A fitted model's guesses for possibly hypothetical materials

Within ML-r2SCAN+rVV10 with HSE06 band edges, SrCl₂(110) on a CuAlTe₂(110) substrate is found to have a valence offset (film less substrate) of -3.86 eV.